# Learned estimates of DFT results for possibly hypothetical materials (not simulated directly)

- BL Bi₂Se₃: ML-r2SCAN+rVV10 (remark: this method failed a lab check) interlayer separation energy 0.287 J/m2
- BL AgNH₃I: ML-r2SCAN+rVV10 (remark: this method failed a lab check) interlayer separation energy 0.303 J/m2